Surrogate-model predictions for materials that may not exist (not calculations):

NaSr2SeO4(WO4)(OH) [P3121] by ML-DFT-PBEsol => density 4.80 g/cm³
Mg6Ge2Si [Immm] by ML-DFT-r2SCAN => electronic polarisability 34.9 Å³ per formula unit
NH4BiCl4 [I41/a] by ML-r2SCAN+rVV10 => hole mass (in the ab plane) 2.98 m_e
Zn4CuNi3La2 [P-4m2] by ML-DFT-r2SCAN => permittivity at 633 nm (ε2) 18.3
PdYSb [F-43m] by ML-DFT-r2SCAN => widest phonon gap 4 cm-1
IrMg2Na2H8 [Pbam] by ML-DFT-r2SCAN => hole density of states mass 3.35 m_e
barium thioaluminate [Cccm] by ML-DFT-r2SCAN => electron polaron binding 70 meV
lanthanum chromite [C2/c] by ML-r2SCAN+U => largest spin moment within a sphere 2.38 μB